Estimates, from a fitted model

Columns: ML-estimated shear modulus [GPa]; ML-estimated elastic modulus [GPa]; ML-estimated thermal conductivity [W m⁻¹ K⁻¹]; ML-estimated atomic volume Ω [Å³]; ML-estimated Debye temperature [kelvin]
NbC$_{0.8676}$N$_{0.0964}$: 180 449 31 11.24 687
cubic AlF$_3$K [Pm$\bar{3}$m, #221]: 26 66 4.7 14.69 380
CoCr$_3$V$_{15}$: 55 146 23 13.34 424
CaMg$_{0.94}$Si$_2$Ni$_{0.06}$O$_6$: 75 179 5.9 10.94 674
yttrium oxyborate: 68 177 4.2 12.75 512
C$_{0.9975}$Ge$_{0.0025}$: 541 1151 1800 5.72 2201
CrZn$_2$CaN$_4$: 54 139 5.7 12.59 468
NiRb$_2$C$_4$O$_4$: 14 36.9 2.6 17.95 267